Predictions of a model fitted to DFT for known or invented materials

Q: What does ML-r2SCAN+rVV10 with HSE06 band edges give for Fd-3m TiW(100) [bcc (100)] on Pmc21 AlGaN2(010) [wurtzite (10-10)] (remark: this method failed a lab check)?
A: The Schottky barrier Φn is 1.64 eV.

Task: estimate the ML-r2SCAN+rVV10 with HSE06 band edges result for Cmcm HfGe2(010) on Pnma YAlO3(001) (remark: this method failed a lab check).
Answer: Schottky barrier Φn 2.93 eV